Estimated by a model fitted to DFT

crystal, symmetry, case, theory, remark, result
beta-Ga2O3, C2/m, nearest-neighbour pair of the Cr_i defect and the B_Ga substitutional defect, surrogate HSE06, shallow levels aren't counted, +4/+3 charge-state transition energy above the VBM 0.3 eV
bixbyite In2O3, -, complex of As substituting for O and Ta in place of one In atom, surrogate HSE06, shallow levels aren't counted, "+7/+5 level, VBM-referenced 0.69 eV"
4H-SiC, -, Ru on Si's site next to interstitial Ni, ML-estimated HSE06, -, binding energy of the +2 complex 0.41 eV
monoclinic HfO2, -, substitutional Mo on the Hf sublattice paired with a Cu atom at an interstitial site, ML-predicted HSE06, -, complex binding energy for total charge -3 0.63 eV
monoclinic ZrO2, P21/c, nearest-neighbor pair of scandium in place of one zirconium atom and silver replacing a zirconium atom, ML-estimated HSE06, -, binding energy of the pair in charge state -2 0.14 eV
α-quartz SiO2, -, substitutional Lu on the Si sublattice next to substitutional N on the O sublattice, ML-estimated HSE06, -, pair binding energy at total charge +2 2.68 eV
zinc-blende InP, -, B_In-V_P complex, estimated HSE06, shallow levels aren't counted, ε(0/-1) − E_V 1.3 eV
ZB GaAs, -, Sc_Ga-Sr_Ga complex, ML-estimated HSE06, shallow levels aren't counted, +1/0 thermodynamic level (from VBM) 0.05 eV
α-Al2O3, -, Mo occupying one Al site and Ag at a site normally held by Al side by side, estimated HSE06, shallow levels aren't counted, transition level for +1/0 relative to the VBM 2.34 eV
wurtzite GaN, -, nearest-neighbour configuration of Sr substituting for Ga and Sr occupying one Ga site, ML-HSE06, -, pair binding energy (Sr_Ga(0) + Sr_Ga(0) → Sr_Ga–Sr_Ga(0)) 0.41 eV
Si, Fd-3m, "Mn_Si bound to a nearest-neighbour Si vacancy, q = -1, diamond-cubic", ML-HSE06, -, diffusion barrier 1.52 eV
C-type Sc2O3, -, Al on Sc's site next to Se on O's site, ML-estimated HSE06, -, energy released by the reaction Al_Sc(0) + Se_O(0) → Al_Sc–Se_O(0) 0.95 eV
alpha-quartz GeO2, P3121, Li on Ge's site next to P on Ge's site, estimated HSE06, -, binding energy of the +2 complex 0.38 eV
C, Fd-3m, nearest-neighbour configuration of Y substituting for C and an interstitial C atom, ML-HSE06, shallow levels aren't counted, transition level below conduction band (+2/+1) 4.3 eV
MoS2, P63/mmc, "+2 state of the W interstitial, bulk 2H", estimated r2SCAN, -, energy barrier for diffusion (excluding formation) 1.32 eV